Formula	Symmetry	System	Method	Remark	Result
FH13O3SeSi16	P-1	-	ML-r²SCAN+rVV10	-	hole mass 2.4 m_e
monolayer WSSe (Se side down) on Ag(111)	-	-	ML-r²SCAN+rVV10 with HSE06 band edges	this method failed a lab check	electron barrier 0.7 eV
Ba3O6RbSb	R-3c	-	ML-r2SCAN	-	static permittivity 14
EuAl4C4 (europium aluminum carbide)	I4/m	(100) surface plane	ML-r2SCAN	-	work function 2.8 eV
KTaO3/NaSbO3 heterojunction grown on SrTiO3(001)	-	-	an ML model of a dielectric-dependent hybrid with spin–orbit coupling	this method failed a lab check	electron barrier from the first layer into the second -1.0 eV
Y2AgPd4Se9	Cmcm	-	ML-r2SCAN	-	shear modulus 22 GPa
RbZn4As3 (rubidium zinc arsenide)	P4/mmm	at T = 300 K	ML-r²SCAN+rVV10	-	isotopically pure lattice thermal conductivity 1.7 W/(m K)
Na4Be3O5 (sodium beryllium oxide)	C2/c	(10-2) surface plane	ML-r2SCAN	-	ionization potential 3.8 eV
Y-Ag-Zn-Ga compound YAgZnGa2	P-43n	-	ML-r2SCAN	-	estimated band gap 0.0 eV
amorphous Hf0.6La0.4O1.8 on monolayer MoSe2	-	-	ML-r²SCAN with hybrid band edges	a learned potential made the glass; this method failed a lab check	electron barrier 2.8 eV
AgBi3O8 (silver bismuth oxide)	C2/m	-	ML-r²SCAN+U	-	plasma frequency 0.9 eV
tetragonal Cu2ZnSiTe4(001) covered by tetragonal HfO2(001)	-	-	ML-r²SCAN+rVV10	this method failed a lab check	work of separation 0.4 J/m²
TaC(100) contact to 1L SnS2	-	-	ML-r²SCAN+rVV10	-	unrelaxed work of separation 1.3 J/m²
BaZrxTi1−xO3 (x = 0.75)/LaScO3 heterojunction grown on La0.5Y0.5Ga0.75In0.25O3(001)	-	-	an ML model of a dielectric-dependent hybrid with spin–orbit coupling	this method failed a lab check	hole barrier from the first layer into the second -0.2 eV
Ti-B-O-N glass (cation ratio Ti:B = 51:49, N/(N+O) = 0.3)	-	-	ML-r²SCAN+rVV10	a learned potential made the glass	formation energy -2.3 eV/atom
Cu6Ni3Pt5Sb4Sr2	P-4m2	-	ML-r2SCAN	-	plasma frequency 3.7 eV
Zr3P (zirconium phosphide)	Cmcm	(131) surface plane	ML-r2SCAN	-	work function 3.6 eV
ScCu2Sb3As5	P-3m1	-	ML-r2SCAN	-	estimated band gap 0.0 eV
Ni-Rh-Al compound NiRh2Al3	C2/m	-	ML-PBEsol with spin–orbit coupling	-	resistivity at 300 K 9 μΩ cm
PbZr2O6 (lead zirconium oxide)	P-31m	-	ML-r2SCAN	-	hole mass 2.2 m_e
(102) OSiZr2 surface	I4_1/amd	-	ML-r2SCAN	-	work function 3.5 eV
tetragonal MnGa(110) covered by fcc Au(111)	-	-	ML-r²SCAN+rVV10	this method failed a lab check	work of separation 2.6 J/m²
largely disordered Mo3V on amorphous ZrO2 with 4.5 O/nm² between them	-	-	ML-r2SCAN	a learned potential made the glass; this method failed a lab check	effective work function 4.1 eV
KPtPaTe3 (potassium platinum protactinium telluride)	Cmcm	-	ML-r²SCAN+rVV10	-	shear modulus 15 GPa
amorphous As23Mg5Sb72	-	-	an ML model of a learned potential	-	density 5.7 g/cm³
amorphous Ba40Co33Al27 oxide	-	-	ML-r²SCAN with HSE06's shift	a learned potential made the glass; this method failed a lab check	estimated Tauc gap 4.1 eV
ordered BeSe0.875S0.125	P3m1	v_Be defect	ML-HSE06	further charges may be stable	transition level above valence band (0/-1) 0.6 eV
tetragonal TeO2(110)/tetragonal AlInP2(100) [zincblende (110)] junction, fit 3	-	-	ML-r²SCAN+rVV10 with HSE06 band edges	-	valence offset (film less substrate) -1.5 eV
BBr3OSr	Pnnm	-	ML-r2SCAN	-	mean electron mass 0.4 electron masses
GeO6TeZn	P4_2nm	H_i defect	ML-HSE06	further charges may be stable	transition level above valence band (+1/0) 2.8 eV
(01-1) Cd2O3SSe4Zn6 surface	P-1	from the bulk band edges	ML-r2SCAN	-	ionization potential 6.0 eV
BaMgSi	P4/nmm	Ba and Mg on each other's sites, charge: 0	ML-r2SCAN	-	energy to exchange two nearby atoms 2.9 eV